Surrogate-model predictions

{"formula": "alpha-Al2O3", "sg": "R-3c", "case": "Li on Al's site next to a vacancy of O", "xc": "surrogate HSE06", "remark": "shallow levels aren't counted", "transition level above valence band (0/-1) [eV]": 4.63}
{"formula": "zinc-blende Si0.5Ge0.5", "case": "H–Sb complex (H_i–Sb_Si), an ordered alloy", "xc": "surrogate HSE06", "remark": "shallow levels aren't counted", "transition level above valence band (+2/0) [eV]": 0.06}
{"formula": "ZnTe", "case": "H–S complex (H_i–S_Te)", "xc": "ML-HSE06", "remark": "shallow levels aren't counted", "transition level above valence band (+1/-1) [eV]": 1.23}
{"formula": "A-La2O3", "case": "P–C complex (P_O–C_O)", "xc": "ML-estimated HSE06", "remark": "shallow levels aren't counted", "transition level above valence band (+1/-1) [eV]": 3.4}
{"formula": "wurtzite AlN", "sg": "P63mc", "case": "Sr on Al's site next to Ti on Al's site", "xc": "ML-estimated HSE06", "remark": "shallow levels aren't counted", "transition level above valence band (-1/-2) [eV]": 5.5}
{"formula": "bixbyite Sc2O3", "case": "Zn–F complex (Zn_Sc–F_O)", "xc": "estimated HSE06", "remark": "shallow levels aren't counted", "transition level above valence band (0/-2) [eV]": 5.19}
{"formula": "monoclinic Ga2O3", "case": "F–F complex (F_i–F_O)", "xc": "ML-estimated HSE06", "remark": "shallow levels aren't counted", "transition level above valence band (+1/0) [eV]": 0.51}
{"formula": "InP", "case": "Nb–Mg complex (Nb_In–Mg_In)", "xc": "ML-HSE06", "remark": "shallow levels aren't counted", "transition level above valence band (+1/0) [eV]": 1.03}